Surrogate-model predictions

## orthorhombic W2C (111)/B2 TiTc (100) interface
surrogate r2SCAN+rVV10 results
interface separation energy: 6.03 J/m2

## hexagonal SrPd5 (10-10)/anti-PbCl2-type Cs2S (001) interface
surrogate r2SCAN+rVV10 results
remark: this method failed a lab check: work of separation
interface separation energy: 1.13 J/m2